Formula	Space group	System	Method	Result
K2CdTeS	P3m1	T = 300 K	ML-r²SCAN+rVV10	isotopically pure lattice thermal conductivity 1.2 W/(m K)
BeB2C2	Pmmn	-	ML-r2SCAN	mean lattice thermal conductivity with one isotope of each element at 300 K by the Boltzmann equation in r2SCAN 146 W/(m K)
NaMgP	P4/nmm	-	ML-r2SCAN	mean lattice thermal conductivity with one isotope of each element at 300 K by the Boltzmann equation in r2SCAN 2.9 W/(m K)
iridium diphosphide	P21/c	T = 300 K	ML-r2SCAN	isotopically pure lattice thermal conductivity 53 W/(m K)
Ca10Cd7Te14Se3	Cm	-	ML-r²SCAN+rVV10	mean lattice thermal conductivity with one isotope of each element at 300 K by the Boltzmann equation in r2SCAN 1.0 W/(m K)
ZrSnO3	R-3	T = 300 K	ML-r²SCAN+U	isotopically pure lattice thermal conductivity 9 W/(m K)
ordered Cd0.75Mg0.25S	P-43m	-	ML-r²SCAN+rVV10	mean lattice thermal conductivity with one isotope of each element at 300 K by the Boltzmann equation in r2SCAN 8 W/(m K)
NaBaY(BO3)2	R-3	T = 300 K	ML-r2SCAN	isotopically pure lattice thermal conductivity 1.6 W/(m K)
sodium calcium pyrophosphate	P-1	T = 300 K	ML-r2SCAN	isotopically pure lattice thermal conductivity 1.3 W/(m K)
Mg2ScSiSe4	I-4	T = 300 K	ML-r2SCAN	isotopically pure lattice thermal conductivity 3 W/(m K)
BaCaSi	Pnma	T = 300 K	ML-r2SCAN	isotopically pure lattice thermal conductivity 1.9 W/(m K)
Pr15GdO24	C2	at 300 K	ML-r2SCAN	isotopically pure lattice thermal conductivity 8 W/(m K)